{"compound": "K2TcBr4F2", "space_group": "C2/m", "method": "ML-r2SCAN+rVV10", "hole eff. mass [mₑ]": 2.73}
{"compound": "amorphous Nb82Si18 oxide", "method": "ML-r2SCAN meta-GGA", "remark": "a learned potential made the glass", "static dielectric constant": 17.9}
{"compound": "amorphous Al0.87H0.05C0.05N0.03 (mass density 2.025 g cm⁻³)", "method": "ML-r2SCAN meta-GGA", "remark": "a learned potential made the glass", "static dielectric constant": 14.8}
{"compound": "ZrNi on InAlP2 (110)", "method": "ML-r2SCAN meta-GGA", "interfacial energy [J m⁻²]": -0.39}
{"compound": "monoclinic CH4LiO3P", "space_group": "P21/c", "system": "Ni dopant on a Li site (NiLi)", "method": "ML-r2SCAN with HSE06 band edges", "remark": "further charges may be stable", "E(0/1-) - E_VBM [eV]": 6.34}
{"compound": "amorphous Sb26Ta22In29Se23", "method": "ML-r2SCAN with HSE06's shift", "remark": "a learned potential made the glass; this method failed a lab check", "estimated E_g (Tauc) [eV]": 1.00}
{"compound": "a-SiO2/a-HfO2 (Th oxide layer, 3.6×10¹⁴ cations cm⁻²)", "method": "ML-r2SCAN meta-GGA", "remark": "a learned potential made the glass; this method failed a lab check; the HfO2 is largely crystalline", "threshold voltage shift [V]": -0.413}
{"compound": "amorphous Ge0.44As0.34Sb0.22", "method": "ML-r2SCAN+rVV10", "remark": "a learned potential made the glass", "E_form [eV atom⁻¹]": 0.12}
{"compound": "cubic YCo2S4", "space_group": "Fd-3m", "system": "yttrium–cobalt anti-site defect pair, charge: 0", "method": "ML-r2SCAN meta-GGA", "antisite pair formation energy (nearby sites) [eV]": 1.66}
{"compound": "PdSnSe4", "space_group": "C2", "method": "ML-r2SCAN+D4", "estimated bandgap energy [eV]": 0.31}
{"compound": "VPd2 on diamond (001)", "method": "ML-r2SCAN with HSE06 band edges", "remark": "this method failed a lab check", "electron Schottky barrier [eV]": 4.02}
{"compound": "tungsten digermanide on gallium arsenide (110)", "method": "ML-r2SCAN with HSE06 band edges", "remark": "this method failed a lab check", "electron Schottky barrier [eV]": 0.63}